Formula	Symmetry	System	Functional	Result
BiZn13	Fm-3c, no. 226	-	ML-r²SCAN	√⟨v_F²⟩ 7.37 ×10⁵ m/s
CuLu2VO6	R3, no. 146	-	ML-r2SCAN+U	energy separation to the next conduction band of the same spin 0.09 eV
Bi2Se2Te	R3m, no. 160	-	ML-r2SCAN+rVV10	transverse speed of sound 1.60 km/s
RuSb3O6	R-3, no. 148	-	ML-GW (G₀W₀@r2SCAN)	predicted direct gap Eg^dir 1.37 eV
Al2OSe2	R-3m, no. 166	-	ML-r2SCAN shifted to the HSE06 gap	birefringence Δn at 589 nm 0.221
YMg5	P6/mmm, no. 191	-	ML-r²SCAN	−ε1/ε2 at 633 nm 0.48
aluminum metaborate	C2, no. 5	-	ML-r²SCAN	33 component of the elastic stiffness tensor in Voigt notation 57 GPa
CsSbO3	P21/c, no. 14	-	ML-r2SCAN shifted to the HSE06 gap	photovoltaic efficiency limit of a 0.5 μm film from direct optical transitions 0.0 %
GaPSe4	C2/c	at 300 K	ML-r2SCAN+rVV10	lattice thermal conductivity at a grain size of 100 nm 1.48 W/m·K
Pb2CdO2ICl	Cm, no. 8	-	ML-r²SCAN	r2SCAN gap without SOC 2.51 eV
Hf2CoP	P21/m, no. 11	-	ML-r²SCAN	imaginary part of the interband dielectric function at 1 eV 30.3
NiVNbO6	P21	-	ML-r2SCAN+U	electron effective mass along [001] 5.1 m_e
V3Co5	Cmmm, no. 65	-	ML-r²SCAN	B/G 2.26
YNpS3	Cmcm, no. 63	at 300 K	ML-r²SCAN	four-phonon share of heat-carrying phonon scattering in per cent 8.4
Ca3Fe2Pd2As4	C2/m, no. 12	-	ML-r²SCAN	lowest principal unscreened plasma frequency 0.95 eV
Cu11Ag9	Cm, no. 8	-	ML-r²SCAN	imaginary part of the relative permittivity at 633 nm 5.8